Within ML-r2SCAN+rVV10, Im3̄m Ta (111)/P3₁21 GeO₂ (101̄0) is found to have a dipole-induced potential shift at the interface of -1.57 eV.

I4/mmm CaO₂ (001)/R3̄m SrZrN₂ (101̄4), coincidence cell 2 was studied in ML-r2SCAN+rVV10, where its dipole-induced potential shift at the interface equals 0.52 eV.

Within ML-r2SCAN+rVV10, Pnnm RuP₂ (001)/Pnnm RuAs₂ (010), coincidence cell 3 is found to have a dipole-induced potential shift at the interface of -0.02 eV.

Within ML-r2SCAN+rVV10, Fm3̄m Au (100)/Pbca PdS₂ (001) is found to have a dipole-induced potential shift at the interface of 0.41 eV.